crystalline NbAlN2/a-HfO2 interface, with 7 interfacial O atoms per nm² | ML-DFT-r2SCAN (remark: a learned potential made the glass; this method failed a lab check) | WF_eff: 4.60 eV
Ta3V/a-SiO2 interface | ML-DFT-r2SCAN (remark: a learned potential made the glass; this method failed a lab check) | WF_eff: 4.01 eV